Estimated by a model fitted to DFT

Sr2Nb2O7(010) (Cmc21) deposited on PrSF(001) (P4/nmm) | estimated r2SCAN+rVV10 | ideal work of separation: 0.76 J/m²
MoB(001) (I41/amd) deposited on PmPo(100) (Fm-3m) | estimated r2SCAN+rVV10 | ideal work of separation: 2.14 J/m²
Pm-3m LaB6(111) on Fm-3m K2Te(111) | estimated r2SCAN+rVV10 (remark: this method failed a lab check: work of separation) | ideal work of separation: 0.78 J/m²
Pt(111) on top of VSi-terminated V3Si(001) | estimated r2SCAN+rVV10 (remark: this method has passed no lab check, and failed one on pairs that react) | ideal work of separation: 5.39 J/m²